Compound, Space group, Method, Electron Fröhlich coupling constant
TlSbO2, No. 9, ML-DFT-r2SCAN, 1.84
cesium bismuth magnesium selenide CsBiMgSe3, No. 63, ML-DFT-r2SCAN, 2.07
MgAlAsTe, R3m, ML-r2SCAN+rVV10 and r2SCAN, 0.301
CaSr2P2, P-3m1, ML-DFT-r2SCAN, 1.56
CaSc2O4, Cmcm, ML-DFT-r2SCAN, 2.45
magnesium barium telluride MgBaTe2, No. 31, ML-r2SCAN+rVV10 and r2SCAN, 1.52
Sr3Ti2O7, Fmm2, ML-DFT-r2SCAN, 2.84
potassium bismuth oxide KBiO2, No. 15, ML-DFT-r2SCAN, 2.24
GdGeSbO6, No. 149, ML-DFT-r2SCAN, 1.80
Cu2ZnSiTe2S2, No. 42, ML-DFT-r2SCAN, 0.307
Ag3GeP7, No. 11, ML-DFT-r2SCAN, 0.076
calcium ruthenium oxide Ca3Ru2O7, No. 42, ML-DFT-r2SCAN, 1.94
barium thulium zinc oxide BaTm2ZnO5, No. 62, ML-DFT-r2SCAN, 2.58
KTb2CuSe4, P1, ML-DFT-r2SCAN, 1.78
Ba6Sr2Ca4Sb6O3, P-1, ML-r2SCAN+rVV10 and r2SCAN, 1.22
AgPdAuSiSe4, No. 45, ML-DFT-r2SCAN, 0.39